Estimates, from a fitted model

For each compound: ML-estimated Debye temperature θ_D [K]; ML-estimated mean atomic volume [Å³]; ML-estimated thermal conductivity [W/(m K)]; ML-estimated maximum zone-centre phonon frequency [cm⁻¹]
Lu0.7Sc0.3MnSi = 365, 17.05, 3.5, 367
Hf2Cr = 222, 18.65, 8, 223
CoSbO = 411, 14.13, 6.3, 487
In3Bi5Cl12 (R-3c) = 131, 30.0, 0.55, 258
Ti0.47Cr0.53B2 = 1078, 8.05, 51, 934
Cd4Se3O = 184, 24.6, 2.8, 377
HfTiS2 = 437, 16.11, 5.7, 358
InIrSm = 210, 21.7, 12, 191
EuSnCo (Imm2) = 224, 22.2, 2.1, 219
CrGaFe1.23Co0.77 = 418, 12.10, 5.6, 262
TiPd2In = 238, 16.29, 9, 204
Cs3Eu3Fe6Se10 = 166, 27.8, 1.1, 288
KCo0.4Mn0.6F3 = 415, 14.17, 2.5, 468
Ag0.96Lu0.04 = 225, 17.48, 160, 183
SrZnSn2 = 227, 27.1, 13, 180
Ge5Te7 = 155, 29.3, 5.2, 234
K2Ho2Sn3O10 = 488, 13.51, 3.4, 751
Fe3Te5 = 282, 21.4, 2.2, 260
Rb0.5K0.5CrSe2 = 249, 23.8, 1.7, 266
Cr3Sn = 401, 14.19, 6.4, 265
Ca2Mg0.92Zn0.08Bi2 = 200, 30.5, 1.1, 252
Bi0.9956Te0.6As0.4 (Fm-3m) = 154, 30.9, 0.69, 143
KBaAs = 183, 35.9, 1.1, 152
LaRuSb2 = 249, 24.5, 9, 205
Nb0.28Mn2.72 = 430, 12.98, 7.4, 321
Sr0.9Ca0.1Cu1.86P2 = 322, 17.15, 16, 338
Ti0.4Hf0.6 = 250, 20.6, 19, 172
SbAg3O4 = 213, 14.04, 1.6, 643
Cu0.0364Ce0.8736Fe4Sb11.97 = 302, 22.2, 1.9, 259
LaClFeS2 (P4/nmm) = 263, 21.7, 1.4, 379
Pd0.02Ag0.98 = 229, 16.99, 390, 176
Pd3Si5 = 367, 15.44, 26, 391